Predictions of a model fitted to DFT for materials that may not exist.

When the (110) surface of Nb2Te2O9 (Fdd2) is calculated with ML-r²SCAN+rVV10, the IP is 7.45 eV.
When the Bi2MgS2F4(116) surface (I4/mmm, no. 139) is calculated with ML-DFT (r2SCAN), the IP is 5.85 eV.
When the γ-Ta2Ba4O9(21-30) surface (P63/m, no. 176) is calculated with ML-r²SCAN+rVV10, the IP is 4.09 eV.
When the GaAs(11-20) surface (P63mc, no. 186) is calculated with ML-DFT (LDA), the IP is 5.17 eV.